Machine-learning estimates, not calculations

Task: estimate the surrogate HSE06 result for the Fe_Al-Mn_Al complex in wurtzite AlN (P63mc).
Answer: binding energy (positive if they attract) (between neutral defects) 0.23 eV

Q: What does ML-HSE06 give for F on the O sublattice next to one In atom in place of a host Ce atom in fluorite CeO2?
A: The binding energy (positive if they attract) (F_O(+1) + In_Ce(+1) → F_O–In_Ce(+2)) is 0.21 eV.

Q: What does ML-HSE06 give for the Zr_Ga substitutional defect adjacent to substitutional Si on the P site in zinc-blende GaP?
A: The complex binding energy, Si_P(-1) + Zr_Ga(+1) → Si_P–Zr_Ga(0) is 0.52 eV.

Task: estimate the estimated HSE06 result for a nearest-neighbor pair of a Sc atom occupying a Si site and substitutional B on the Si sublattice in α-quartz SiO2.
Answer: binding energy of the -2 complex -0.81 eV

Q: What does estimated HSE06 give for Fe substituting for B paired with Mg replacing a B atom in cubic BN?
A: The charge-neutral pair binding energy is 1.37 eV.

Q: What does estimated HSE06 give for a complex of an interstitial Mn atom and Ge at a site normally held by Si at nearest-neighbour separation in diamond cubic Si (Fd-3m)?
A: The binding energy (positive if they attract) (Ge_Si(0) + Mn_i(+2) → Ge_Si–Mn_i(+2)) is -0.01 eV.

Q: What does ML-HSE06 give for a vacancy left by a missing La atom directly beside a single Mn atom replacing La in A-type La2O3?
A: The fixed-charge binding energy (q = -5) is -0.46 eV.

Task: estimate the ML-estimated HSE06 result for the nearest-neighbour pair of the In-on-Hf substitution and an interstitial Cr atom in monoclinic HfO2 (P21/c).
Answer: binding energy (positive if they attract) (In_Hf(-1) + Cr_i(+1) → In_Hf–Cr_i(0)) 0.53 eV